We used a machine-learned model to estimate what the named method would give for every value below; these are not calculations or measurements. Some random noise has been added.

Density functional theory with surrogate r2SCAN puts the interfacial dopant segregation energy for Sb on the Si sublattice at the interface of Au2Ga on Si(001) (remark: an idealized interface) at -1.4 eV.
The interfacial work of separation (both surfaces relaxed, impurity retained by the one that binds it more strongly) for the Ti(0001)/AlF3(10-10) (rhombohedral trifluoride type) boundary decorated with 2.5 atoms of S per square nanometre (remark: this method failed a lab check: a work of adhesion's change between two substrates), according to surrogate r²SCAN+rVV10, is 1.23 J m-2.
Next is an extra Zn atom between lattice sites at the interface of Si(001) with an overlayer of YGa6 (remark: an idealized interface), where surrogate r2SCAN puts the segregation energy (negative when the best interface site is more stable than a site inside the semiconductor) at -1.53 eV.
For a system consisting of the TiSb (relaxed from COD 1531830)/Si(001) heterointerface hosting Be on a host lattice site (remark: an idealized interface), the surrogate r2SCAN dopant segregation energy is -2.4 eV.
